Surrogate-model predictions for possibly hypothetical materials (not first-principles results):

Task: estimate the ML-HSE06 with spin–orbit coupling result for the junction between silicon and ZnSeTe (6.25% Te), (110) orientation, at the in-plane lattice constant of Ge (remark: this method failed a lab check).
Answer: barrier height for holes going from the first layer to the second layer 0.8 eV

Q: What does ML-HSE06 with spin–orbit coupling give for the junction between aluminum antimonide and In0.25Ga0.75As0.25Sb0.75, (110) orientation, at the in-plane lattice constant of Zn0.125Mg0.875Se (remark: this method failed a lab check)?
A: The barrier height for holes going from the first layer to the second layer is -0.3 eV.